{"formula": "a-In0.8Y0.2O1.5/Si interface", "xc": "ML-r2SCAN with hybrid band edges", "remark": "a learned potential made the glass; this method failed a lab check", "electron barrier [eV]": -1.09}
{"formula": "amorphous Sr0.6Al0.4O1.2 on InGaAs2", "xc": "ML-r2SCAN with hybrid band edges", "remark": "a learned potential made the glass; this method failed a lab check", "electron barrier [eV]": 2.57}
{"formula": "a-NbErO4/4H-SiC interface", "xc": "ML-r2SCAN with hybrid band edges", "remark": "a learned potential made the glass; this method failed a lab check; 4f levels left out", "electron barrier [eV]": -0.25}
{"formula": "a-Zn0.7Zr0.3O1.3/GaAs interface", "xc": "ML-r2SCAN with hybrid band edges", "remark": "a learned potential made the glass; this method failed a lab check", "electron barrier [eV]": 0.46}
{"formula": "a-MgSiO3/InGaP2 interface", "xc": "ML-r2SCAN with hybrid band edges", "remark": "a learned potential made the glass; this method failed a lab check", "electron barrier [eV]": 2.81}
{"formula": "a-TiO2/SiGe interface", "xc": "ML-r2SCAN with hybrid band edges", "remark": "a learned potential made the glass; this method failed a lab check", "electron barrier [eV]": 0.42}
{"formula": "a-Ti0.7Sr0.3O1.7/GaN interface", "xc": "ML-r2SCAN with hybrid band edges", "remark": "a learned potential made the glass; this method failed a lab check", "electron barrier [eV]": 1.18}
{"formula": "a-Al0.9Ca0.1O1.24N0.14/GaN interface", "xc": "ML-r2SCAN with hybrid band edges", "remark": "a learned potential made the glass; this method failed a lab check", "electron barrier [eV]": 2.27}
{"formula": "a-Be2Nb2O7/4H-SiC interface", "xc": "ML-r2SCAN with hybrid band edges", "remark": "a learned potential made the glass; this method failed a lab check", "electron barrier [eV]": -0.04}
{"formula": "amorphous N0.8Si0.2O2.4 on GaP", "xc": "ML-r2SCAN with hybrid band edges", "remark": "a learned potential made the glass; this method failed a lab check", "electron barrier [eV]": 1.96}
{"formula": "a-Mg0.7Hf0.3O1.3/4H-SiC interface", "xc": "ML-r2SCAN with hybrid band edges", "remark": "a learned potential made the glass; this method failed a lab check", "electron barrier [eV]": 0.35}
{"formula": "amorphous Sc0.8Ti0.2O1.6 on monolayer MoS2", "xc": "ML-r2SCAN with hybrid band edges", "remark": "a learned potential made the glass; this method failed a lab check", "electron barrier [eV]": 2.19}
{"formula": "a-Sm0.5Si0.5O0.39N0.91/monolayer WS2 interface", "xc": "ML-r2SCAN with hybrid band edges", "remark": "a learned potential made the glass; this method failed a lab check; 4f levels left out", "electron barrier [eV]": 1.93}
{"formula": "a-La0.8Y0.2O1.09N0.27/GaN interface", "xc": "ML-r2SCAN with hybrid band edges", "remark": "a learned potential made the glass; this method failed a lab check", "electron barrier [eV]": 0.83}
{"formula": "a-SiSe2/monolayer MoS2 interface", "xc": "ML-r2SCAN with hybrid band edges", "remark": "a learned potential made the glass; this method failed a lab check", "electron barrier [eV]": 1.65}
{"formula": "a-Mg0.8Si0.2O1.2/4H-SiC interface", "xc": "ML-r2SCAN with hybrid band edges", "remark": "a learned potential made the glass; this method failed a lab check", "electron barrier [eV]": 0.67}
{"formula": "a-Ca0.8Al0.2O1.1/Si interface", "xc": "ML-r2SCAN with hybrid band edges", "remark": "a learned potential made the glass; this method failed a lab check", "electron barrier [eV]": 1.43}
{"formula": "a-Cr0.6Y0.4O1.5/GaN interface", "xc": "ML-r2SCAN with hybrid band edges", "remark": "a learned potential made the glass; this method failed a lab check", "electron barrier [eV]": 1.13}
{"formula": "amorphous Nd0.6Zn0.4O1.3 on GaN", "xc": "ML-r2SCAN with hybrid band edges", "remark": "a learned potential made the glass; this method failed a lab check; 4f levels left out", "electron barrier [eV]": 0.74}
{"formula": "a-Hf0.7Co0.3O1.59N0.18/monolayer MoS2 interface", "xc": "ML-r2SCAN with hybrid band edges", "remark": "a learned potential made the glass; this method failed a lab check", "electron barrier [eV]": 1.96}
{"formula": "a-Hf0.7Ca0.3O1.71N0.19/4H-SiC interface", "xc": "ML-r2SCAN with hybrid band edges", "remark": "a learned potential made the glass; this method failed a lab check", "electron barrier [eV]": 0.59}
{"formula": "a-Ga2Sn2O7/GaN interface", "xc": "ML-r2SCAN with hybrid band edges", "remark": "a learned potential made the glass; this method failed a lab check", "electron barrier [eV]": -0.77}
{"formula": "a-Ca0.7Ti0.3O1.3/4H-SiC interface", "xc": "ML-r2SCAN with hybrid band edges", "remark": "a learned potential made the glass; this method failed a lab check", "electron barrier [eV]": -0.13}
{"formula": "amorphous As0.7Sc0.3O2.2 on GaN", "xc": "ML-r2SCAN with hybrid band edges", "remark": "a learned potential made the glass; this method failed a lab check", "electron barrier [eV]": 1.82}